{"compound": "CuO₄P₂", "space_group": "P4₂/mbc", "method": "ML-r2SCAN meta-GGA", "mean linear thermal expansion at 300 K [ppm/K]": 20.5}
{"compound": "Al₁₂Na₆O₁₄S₇", "space_group": "P1̄", "method": "ML-r2SCAN meta-GGA", "mean linear thermal expansion at 300 K [ppm/K]": 8.0}